All results below come from a machine-learned surrogate that estimates what the named method would give; none is a calculation or measurement. Some random noise has been added.

Using estimated HSE06, we find that the pair stabilization energy (energy saved by combining two neutral defects into a neutral complex) for Sb substituting for Hf and an extra vanadium atom between lattice sites on neighbouring sites in hafnon, HfSiO4 is 2.5 eV.
In the estimated HSE06 description of Nb at an interstitial site trapped by a dopant-vacancy complex of composition Be4V in Si (Fd-3m), the interstitial trapping energy (energy before capture minus energy after, neutral charge states throughout) is 2.39 eV.
Modelling RuAl(110) on W2C(101) (ζ-Fe2N structure) with 11.8 atoms of F per square nanometre trapped beneath the film (remark: not checked against measurements) with estimated r2SCAN, one finds that the relaxed work of separation is 0.3 J/m2.
When the Zr_i defect held at the P4V complex in Ge (Fd-3m) is treated with estimated HSE06, the trap binding energy (last interstitial only, all species neutral, positive if trapped) is 3.2 eV.
For the segregation energy (energy change on moving the dopant from inside the semiconductor to its most stable interface site) for interstitial H at the buried interface of LaGe-covered Si(111) (remark: an idealized interface), the estimated r2SCAN value is -1.2 eV.
The short answer is that the estimated r2SCAN work of separation (relaxed, with the impurity staying on whichever surface gives the lower energy) for the Au(001)/Si-ended CoSi(111) (FeSi structure) interface with S at a coverage of 0.25 ML (remark: not checked against measurements) is 1.4 J/m².
Estimated r2SCAN puts the segregation energy (dopant energy at the best interface site minus that inside the semiconductor) for In on the Si sublattice at the VGe2/Si(111) interface (remark: an idealized interface) at about -1.43 eV.
The table lists the estimated r2SCAN relaxed adhesion energy (work per area to split the interface, minimized over which surface keeps the impurity) for the Al3Sc(111)/Ta2C(0001) (anti-CdI2 structure) interface with N at 3.7 atoms per nm² (remark: not checked against measurements) as 2.97 J/m2.
Within estimated HSE06, the association energy (energy released on pairing, with all species neutral) for a single Ta atom replacing Ga adjacent to substitutional P on the In site in crystalline InGaZnO4, with Ga and Zn ordered in rows comes to 0.3 eV.
For a pair of adjacent defects in germanium comprising a single Ga atom replacing Ge and a single Al interstitial, the binding energy (energy released when two neutral defects form a neutral pair) expected from estimated HSE06 is 1.3 eV.
Method: estimated HSE06; property: neutral binding energy (referenced to the two isolated neutral defects, positive if pairing is favoured); structure: SiGe, ordered as zinc blende (the real alloy is random) containing Al at a site normally held by Si and N on the Si sublattice as nearest neighbours; value: 1.3 eV.
At the estimated HSE06 level, the total complex binding energy (summed formation energies of the neutral constituents minus that of the neutral cluster) for the BAsV complex in silicon is 2.4 eV.
Here the interface segregation energy (lowest-energy interface site minus semiconductor bulk site) for an interface between Ti2Ga3 (relaxed from COD 1522704) and Si(001) containing B at an interstitial site (remark: an idealized interface) is given by estimated r2SCAN as about -3.8 eV.
For Y(0001)/HfO2(210) (polar orthorhombic hafnia structure) with S impurities at 1.8e14 cm⁻² between film and substrate (remark: not checked against measurements), we find the estimated r2SCAN relaxed separation energy per unit area to be 2.0 J/m2.
